Estimates, from a fitted model

For each compound: ML-estimated average atomic volume [Å³]; ML-estimated highest zone-center phonon frequency [wavenumbers]
CoAg2H4S2O8, 11.33 2305
Ga5Sb3Se3, 26.4 263
SnAgLa3S7, 23.6 383
Se8H5IF2N3O, 18.29 2088
F6KLiTi (Pbcn), 13.63 700
WPr2C2, 17.53 760
GaNb2, 16.87 291
CuIn3Na2Se6, 26.6 239
ScSb2H5O9, 9.84 2362
Ag2HfCs2Se4, 31.1 252
RuMo2HfO8, 11.39 815
MnBiO3F, 12.36 725
SrSiHgSe4, 27.1 443
Ce2Si3Pt3, 18.73 363
N2H8CuCl2F2, 10.15 2980
In2P4O13, 13.03 1262
SrNa2SbP2O9 (Pnma), 12.93 1118
VAlLa3Te7, 31.1 283
Tm2Fe2C3, 12.91 854
CdNa4C2IN5, 17.32 2109
DyH4N4O7, 10.75 3030
Ni2BO3F, 9.69 1310
Ni2TbSbAs2, 17.90 263
RhNiO4, 9.87 695